The Ag_Al–Al_Ag double antisite in Ag3Ga6Al5Te8Se6 (space group #2) (charge: 0) was studied in ML-r2SCAN, where its formation energy of a close antisite pair equals 0.98 eV.

Within ML-r2SCAN+rVV10, the Bi2Cs3I6Cl3(10-12) surface (space group #164) is found to have a γ_surf of 0.18 J/m2.

A Te-for-As substitution (Te_As) in BeAs2 (space group #15) was studied in ML-r2SCAN with HSE06 band edges (remark: further charges may be stable), where its (+1/0) level relative to the valence band maximum equals 0.89 eV.

OsOBr2 (space group #71) was studied in ML-HSE06, where its predicted energy band gap equals 1.08 eV.